Surrogate-model predictions for possibly hypothetical materials

[ML-r2SCAN+U and HSE06] Na2NbF4 [P21/c]: sub-bandgap reflectance = 0.044
[ML-DFT-HSE06] BaCu(SeO3)2 [Pmn21]: sub-bandgap reflectance = 0.08
[ML-DFT-r2SCAN] KLiBa2O3 [P42/mnm]: sub-bandgap reflectance = 0.10
[ML-DFT-HSE06] BaNaInSi2H4 [P-1]: sub-bandgap reflectance = 0.19
[ML-DFT-HSE06] BaSrSc4O8 [I-42m]: sub-bandgap reflectance = 0.11
[ML-r2SCAN and r2SCAN+rVV10] Tl2AgLaCl6 [Fm-3m]: sub-bandgap reflectance = 0.10
[ML-DFT-HSE06] Lu2YScC3 [P2221]: sub-bandgap reflectance = 0.28
[ML-r2SCAN+U and HSE06] KUSi2O7 [P4/mbm]: sub-bandgap reflectance = 0.066